Estimates for ideal, clean interfaces

Calculations on P63/mcm Sc5Ge3(10-10) on I-42d CuGaS2(101) with ML-r2SCAN+rVV10 (remark: this method failed a lab check: work of separation) yield a work of separation W_sep of 2.18 J m⁻².

With ML-r2SCAN+rVV10, we obtain for P63/mmc MoTe2(0001) on F-43m GaN(111)A a work of separation W_sep of 0.78 J m⁻².

With ML-r2SCAN+rVV10, we obtain for V6Si5(011) (Ibam) on a BaSe3(100) (P-42_1m) substrate (remark: this method failed a lab check: work of separation) a work of separation W_sep of 2.04 J m⁻².

With ML-r2SCAN+rVV10, we obtain for Pm-3m YPt3(110) on C2/c Cu6Sn5(100) a work of separation W_sep of 3.33 J m⁻².

Calculations on Ag(001) deposited on NbB(010) with ML-r2SCAN+rVV10 (remark: this method has passed no lab check, and failed one on pairs that react) yield a work of separation W_sep of 2.76 J m⁻².

With ML-r2SCAN+rVV10, we obtain for CoPt(101) (P4/mmm) on a Ti2N(111) (P4_2/mnm) substrate a work of separation W_sep of 4.52 J m⁻².

With ML-r2SCAN+rVV10, we obtain for SiSe2(010) (Ibam) on a Ba2ZrO4(001) (I4/mmm) substrate a work of separation W_sep of 0.26 J m⁻².

With ML-r2SCAN+rVV10, we obtain for YB12(110) (Fm-3m) on a HfSi(001) (Pnma) substrate a work of separation W_sep of 2.9 J m⁻².

Calculations on P63/mmc Ho(10-10) on P4/mmm CoPt(100) with ML-r2SCAN+rVV10 yield a work of separation W_sep of 4.89 J m⁻².

Calculations on Ge(110) (Fd-3m) on a Rb3AuO(110) (Pm-3m) substrate with ML-r2SCAN+rVV10 yield a work of separation W_sep of 0.66 J m⁻².

Calculations on P6/mmm YCo5(10-10) on Fm-3m Ag(100) with ML-r2SCAN+rVV10 yield a work of separation W_sep of 2.69 J m⁻².

With ML-r2SCAN+rVV10, we obtain for RuAl(110) deposited on LiTaO3(10−10) (remark: this method failed a lab check: a work of adhesion's change between two substrates) a work of separation W_sep of 1.41 J m⁻².

Calculations on In(101) deposited on OsO2(101) with ML-r2SCAN+rVV10 (remark: this method has passed no lab check, and failed one on pairs that react) yield a work of separation W_sep of 1.44 J m⁻².

With ML-r2SCAN+rVV10, we obtain for MnIr(101) (P4/mmm) on a Ta(110) (Im-3m) substrate a work of separation W_sep of 4.84 J m⁻².

With ML-r2SCAN+rVV10, we obtain for V8N(100) (P4_2/mnm) on a NbIr(110) (P4/mmm) substrate a work of separation W_sep of 5.58 J m⁻².

Calculations on ZrB2(10-11) (P6/mmm) on a MgAl2C2(0001) (P-3m1) substrate with ML-r2SCAN+rVV10 (remark: this method failed a lab check: work of separation) yield a work of separation W_sep of 2.27 J m⁻².

Calculations on C(100) (Fd-3m) on a SbI3(10-11) (R-3) substrate with ML-r2SCAN+rVV10 yield a work of separation W_sep of 0.73 J m⁻².

Calculations on Sr3As4(110) (Fdd2) on a Ga2Te5(121) (I4/m) substrate with ML-r2SCAN+rVV10 yield a work of separation W_sep of 0.7 J m⁻².

With ML-r2SCAN+rVV10, we obtain for TiW(100) (Fd-3m) [bcc (100)] on a LuPd(110) (Pm-3m) substrate a work of separation W_sep of 2.83 J m⁻².

With ML-r2SCAN+rVV10, we obtain for Ta5B6(010) (Cmmm) on a Ti8C5(01-15) (R-3m) substrate a work of separation W_sep of 4.5 J m⁻².

Calculations on LaMg(100) (Pm-3m) on a BaZrO3(100) (Pm-3m) substrate with ML-r2SCAN+rVV10 (remark: this method failed a lab check: work of separation) yield a work of separation W_sep of 1.4 J m⁻².

Calculations on Nb3B2(100) (P4/mbm) on a Ni3P(110) (I-4) substrate with ML-r2SCAN+rVV10 yield a work of separation W_sep of 3.81 J m⁻².

With ML-r2SCAN+rVV10, we obtain for TbPO4(110) (I4_1/amd) on a ZrSiO4(110) (I4_1/amd) substrate a work of separation W_sep of 1.43 J m⁻².

With ML-r2SCAN+rVV10, we obtain for I4/m Ti5Te4(110) on I4/mcm Ir3Si(001) a work of separation W_sep of 2.51 J m⁻².

With ML-r2SCAN+rVV10, we obtain for CaSnO3(100) (Pnma) on a PbTiO3(110) (Pm-3m) substrate a work of separation W_sep of 2.82 J m⁻².

With ML-r2SCAN+rVV10, we obtain for AuSn4(010) (Ccce) on a ScB2(10-11) (P6/mmm) substrate a work of separation W_sep of 1.83 J m⁻².

With ML-r2SCAN+rVV10, we obtain for Ru5Si3(100) (Pbam) on a RuAl2(101) (Fddd) substrate (remark: this method failed a lab check: work of separation) a work of separation W_sep of 4.13 J m⁻².

With ML-r2SCAN+rVV10, we obtain for Cd(0001) (P6_3/mmc) on a Nb(110) (Im-3m) substrate a work of separation W_sep of 2.55 J m⁻².

With ML-r2SCAN+rVV10, we obtain for Zr2InN(10-10) (P6_3/mmc) on an As(0001) (R-3m) substrate a work of separation W_sep of 1.19 J m⁻².

Calculations on P-4m2 CdZnTe2(100) [zincblende (110)] on Cmc21 Bi2SiO5(110) with ML-r2SCAN+rVV10 yield a work of separation W_sep of 0.36 J m⁻².

With ML-r2SCAN+rVV10, we obtain for Pnma PdGe(111) on Pm-3m CoAl(100) a work of separation W_sep of 4.78 J m⁻².

With ML-r2SCAN+rVV10, we obtain for Bi2Ru2O7(111) (Fd-3m) on a CaZn2As2(0001) (P-3m1) substrate (remark: this method failed a lab check: work of separation) a work of separation W_sep of 0.92 J m⁻².